However they are worded, all statements below give machine-learned estimates of the named method's results, not calculations or measurements. Some random noise has been added.

Question: For Ca at a site normally held by Ge and a single Cl interstitial on neighbouring sites in Ge (Fd-3m), what is the pair binding energy (neutral charge states, negative if unbound) in surrogate HSE06? Answer: about 1.69 eV.
The pair binding strength (energy by which the neutral pair lies below its separate neutral constituents) obtained with surrogate HSE06 for an interstitial Pd atom and substitutional Ni on neighbouring sites in Ge (Fd-3m) is about 1.4 eV.
With the surrogate HSE06 functional, the neutral binding energy (referenced to the two isolated neutral defects, positive if pairing is favoured) for a defect pair in Ge with S occupying one Ge site next to Ba occupying one Ge site works out to 2.6 eV.
Question: For a defect pair in silicon with substitutional Zr on the Si site next to substitutional Bi, what is the neutral-pair binding energy (positive when the pair is more stable than its separate neutral parts) in surrogate HSE06? Answer: 1.6 eV.
The predicted neutral-state binding energy for Ge (Fd-3m) containing vanadium at an interstitial site and a single Cl interstitial as nearest neighbours, using surrogate HSE06, is 0.56 eV.
Estimated pairing energy (isolated neutral defects minus neutral pair, positive if bound) for a single F atom replacing Ge in the first coordination shell of Nb occupying one Ge site in Ge (Fd-3m) (surrogate HSE06): 1.9 eV.
Within surrogate HSE06, the binding energy for a single Si atom replacing Ge and Ca on a host lattice site side by side in Ge (Fd-3m) (remark: all defects neutral) comes to about 0.4 eV.
Turning to a complex of one vacancy and one Zn and one Sb on adjoining lattice sites in Si (Fd-3m), the surrogate HSE06 cluster binding energy (isolated neutral vacancy and dopants minus the neutral cluster) amounts to 3.7 eV.
The surrogate HSE06 result for the binding energy (cost of moving the two defects far apart, all species neutral) of the first-neighbour pair formed by an extra Mn atom between lattice sites and a single Zn atom replacing Si in SiGe (F-43m) is about 2.1 eV.
For the C_Ge substitutional defect directly beside a single Te atom replacing Ge in germanium, the binding energy (drop in energy from two distant neutral defects to one neutral pair) expected from surrogate HSE06 is 0.9 eV.
Evaluating the neutral-pair binding energy (positive when the pair is more stable than its separate neutral parts) for one W atom in place of a host Ge atom directly beside substitutional Ca on the Ge site in germanium with surrogate HSE06 gives 1.7 eV.
Using surrogate HSE06, we find that the incremental binding energy (separate cluster and interstitial minus the combined complex, all neutral) for the defect in germanium made by adding W at an interstitial site to a cluster of three C substituted next to a vacancy is 5.1 eV.
Q: What is the surrogate HSE06 defect binding energy (pair and separate parts all uncharged, positive means bound) for Te at a site normally held by Ge immediately neighbouring Cl on the Ge sublattice in Ge (Fd-3m)? A: 1.94 eV.
